These calculated values have been blurred a little, so none is exact.

Within the approximate r2SCAN approximation, the site energy when replacing germanium in the interior of Si0.5Ge0.5, with the main interface site taken as zero for Mg substituting for Ge or Si at the Si0.5Ge0.5/Si(001) heterointerface (areal density 1.69 × 10¹⁴ cm⁻²) (remark: the alloy is an ordered stand-in) takes the value about 0.11 eV.
For Te substituting for Ge or Si at the Si0.75Ge0.25/Si(110) heterointerface (areal density 1.19 × 10¹⁴ cm⁻²) (remark: the alloy is an ordered stand-in), the approximate r2SCAN site energy when replacing germanium in the interior of Si0.75Ge0.25, with the main interface site taken as zero is about -0.03 eV.
Method: approximate r2SCAN; property: relative energy (Ga site in the 2nd atomic layer of In0.5Ga0.5As vs. main interface site); structure: the Fe-on-Ga or Fe-on-In substitutional defect at the interface of In0.5Ga0.5As on (001) InP (areal density 1.43 × 10¹⁴ cm⁻²); value: about 0.05 eV.
Density functional theory with approximate r2SCAN puts the site energy w.r.t. the main interface site (substituting for P, 1st In0.5Ga0.5P atomic layer) for Te replacing P at the interface between In0.5Al0.5P and the In0.5Ga0.5P(001) substrate (areal density 1.55 × 10¹⁴ cm⁻²) at 0.0 eV.
For Na as an interstitial at the interface of GaAs on Ge(110) (1.46×10¹⁴ per cm²), the E_rel of an interstitial in the GaAs interior vs. the main interface site expected from approximate HSE06 is about 0.15 eV.
Approximate r2SCAN puts the site energy when replacing gallium in the interior of GaAs, with the main interface site taken as zero for the Be-on-Ga or Be-on-In substitutional defect at the interface of In0.25Ga0.75As on (001) GaAs (areal density 1.56 × 10¹⁴ cm⁻²) at 0.09 eV.
Result for Zn substituting for Al, Ga or In at the In0.5Al0.5As/In0.5Ga0.5As(001) interface (areal density 1.44 × 10¹⁴ cm⁻²), approximate r2SCAN level, relative energy (Ga site in the 2nd atomic layer of In0.5Ga0.5As vs. main interface site): 0.02 eV.
